A fitted model's guesses for possibly hypothetical materials:

| Formula | Functional | Remark | Result |
|---|---|---|---|
| F-43m InP(100) on Pnma GeSe(001) | ML-r²SCAN+rVV10 with HSE06 band edges | - | conduction-band offset (InP minus GeSe) -0.35 eV |
| cubic ZnSe(110)/monoclinic TaON(100) junction | ML-r²SCAN+rVV10 with HSE06 band edges | - | conduction-band offset (ZnSe minus TaON) 0.88 eV |
| tetragonal InGaSb₂(100) [zincblende (110)]/cubic PbS(100) junction | ML-r²SCAN+rVV10 with HSE06 band edges | - | conduction-band offset (InGaSb₂ minus PbS) 0.21 eV |
| I4/mmm Ba4Sb2O(101) on C2/c BiVO4(010) | ML-r²SCAN+rVV10 with HSE06 band edges | - | conduction-band offset (Ba₄Sb₂O minus BiVO₄) 0.64 eV |
| ferroelectric orthorhombic ZrO₂(110)/cubic TlBr(110) junction, lattice match 2 | ML-r²SCAN+rVV10 with HSE06 band edges | - | conduction-band offset (ZrO₂ minus TlBr) 2.02 eV |
| orthorhombic AlInN₂(010) [wurtzite (10-10)]/spinel MgSc₂S₄(100) junction | ML-r²SCAN+rVV10 with HSE06 band edges | - | conduction-band offset (AlInN₂ minus MgSc₂S₄) -0.11 eV |
| orthorhombic SrZnO₂(100)/cubic PbS(100) junction | ML-r²SCAN+rVV10 with HSE06 band edges | - | conduction-band offset (SrZnO₂ minus PbS) 1.73 eV |
| P21/c TaON(100) on P43212 Y2Ge2O7(001) | ML-r²SCAN+rVV10 with HSE06 band edges | - | conduction-band offset (TaON minus Y₂Ge₂O₇) -1.26 eV |
| rhombohedral CaSnF₆(011̄2)/cubic Xe(110) junction | ML-r²SCAN+rVV10 with HSE06 band edges | - | conduction-band offset (CaSnF₆ minus Xe) -2.47 eV |
| orthorhombic Y₃GaO₆(110)/monoclinic HfZrO₄(001) [ferroelectric hafnia (100)] junction | ML-r²SCAN+rVV10 with HSE06 band edges | - | conduction-band offset (Y₃GaO₆ minus HfZrO₄) 0.28 eV |
| orthorhombic Ag₂SeO₄(011)/hexagonal WSe₂(0001) junction, lattice match 2 | ML-r²SCAN+rVV10 with HSE06 band edges | - | conduction-band offset (Ag₂SeO₄ minus WSe₂) -0.40 eV |
| P4/nmm PrOBr(001) on I4/mmm Ba2HfS4(001) | ML-r²SCAN+rVV10 with HSE06 band edges | 4f levels left out | conduction-band offset (PrOBr minus Ba₂HfS₄) 1.31 eV |